1. (010) CsGeO<sub>4</sub>Y surface (space group #62): ML-r²SCAN valence band maximum below the vacuum level 5.1 eV
2. InSe (space group I4/mcm), (110) surface: ML-r2SCAN+rVV10 valence band maximum below the vacuum level 4.8 eV
3. (130) BaFO<sub>2</sub>Sb surface (space group #63): ML-r²SCAN valence band maximum below the vacuum level 4.7 eV
4. (001) CO<sub>2</sub>Zr<sub>2</sub> surface (space group #12): ML-r²SCAN valence band maximum below the vacuum level 5.3 eV
5. LaHICl (space group P63mc), (10-10) surface: ML-r2SCAN+rVV10 valence band maximum below the vacuum level 6.4 eV
6. (01-1) Br<sub>8</sub>H<sub>2</sub>KPu surface (space group #2): ML-r2SCAN+rVV10 valence band maximum below the vacuum level 7.1 eV
7. (100) As<sub>4</sub>Ca<sub>3</sub>In<sub>2</sub> surface (space group #58): ML-GGA-PBEsol valence band maximum below the vacuum level 3.7 eV
8. Rh2O3 (space group P21/c), (010) surface: ML-r2SCAN+rVV10 valence band maximum below the vacuum level 5.6 eV
9. CaPo (space group F-43m), (110) surface: ML-r²SCAN valence band maximum below the vacuum level 5.3 eV
10. BaSn2P2 (space group R-3m), (0001) surface: ML-r2SCAN+rVV10 valence band maximum below the vacuum level 4.0 eV
11. (11-23) silver antimonate surface (space group #148): ML-r²SCAN valence band maximum below the vacuum level 6.3 eV
12. (100) Al<sub>4</sub>CFe<sub>3</sub>MgO<sub>12</sub> surface (space group #62): ML-r²SCAN valence band maximum below the vacuum level 3.9 eV
13. (11-20) AlO<sub>3</sub>Y surface (space group #163): ML-r²SCAN valence band maximum below the vacuum level 6.4 eV
14. (210) AsCs<sub>2</sub>O<sub>6</sub>SbSr<sub>2</sub> surface (space group #4): ML-r²SCAN valence band maximum below the vacuum level 3.8 eV
15. (100) Br<sub>10</sub>O<sub>4</sub>Pb<sub>9</sub> surface (space group #85): ML-r2SCAN+rVV10 valence band maximum below the vacuum level 6.6 eV
16. (001) Na<sub>4</sub>O<sub>7</sub>P<sub>2</sub> surface (space group #19): ML-r²SCAN valence band maximum below the vacuum level 5.6 eV
17. (114) Ag<sub>3</sub>F<sub>14</sub>Na<sub>3</sub>PbRu surface (space group #119): ML-r2SCAN+D4 valence band maximum below the vacuum level 6.2 eV
18. BiInSn2Se5 (space group Cmc21), (010) surface: ML-r²SCAN valence band maximum below the vacuum level 5.3 eV
19. (010) sodium bichromate surface (space group #15): ML-r²SCAN valence band maximum below the vacuum level 7.6 eV
20. (110) C<sub>27</sub>GeSi<sub>26</sub> surface (space group #216): ML-r²SCAN valence band maximum below the vacuum level 5.6 eV
21. (001) lithium indium telluride surface (space group #115): ML-r2SCAN+rVV10 valence band maximum below the vacuum level 4.8 eV
22. (100) KNi<sub>3</sub>O<sub>11</sub>V<sub>3</sub> surface (space group #14): ML-r2SCAN+U valence band maximum below the vacuum level 6.5 eV
23. (312) AlBiO<sub>3</sub> surface (space group #140): ML-r2SCAN+rVV10 valence band maximum below the vacuum level 6.0 eV
24. BeGa2SiAs4 (space group P2221), (120) surface: ML-r2SCAN+rVV10 valence band maximum below the vacuum level 5.2 eV
25. (30-1) B<sub>2</sub>F<sub>7</sub>NO<sub>2</sub> surface (space group #5): ML-r2SCAN+rVV10 valence band maximum below the vacuum level 9.9 eV
26. (100) BeCaGe<sub>2</sub>P<sub>4</sub> surface (space group #82): ML-r2SCAN+rVV10 valence band maximum below the vacuum level 4.9 eV
27. (110) GeO<sub>8</sub>Sn<sub>6</sub> surface (space group #216): ML-r2SCAN+rVV10 valence band maximum below the vacuum level 5.1 eV
28. (0001) Ac<sub>3</sub>N<sub>6</sub>P<sub>2</sub>Sc surface (space group #164): ML-r²SCAN valence band maximum below the vacuum level 3.0 eV
29. Rb2YReN4 (space group Pc), (10-1) surface: ML-r²SCAN valence band maximum below the vacuum level 2.8 eV
30. (001) Ag<sub>2</sub>In<sub>3</sub>K<sub>2</sub>P<sub>3</sub>Te<sub>2</sub> surface (space group #115): ML-r²SCAN valence band maximum below the vacuum level 2.0 eV
31. (001) MoS<sub>4</sub>Sb surface (space group #14): ML-r²SCAN valence band maximum below the vacuum level 5.7 eV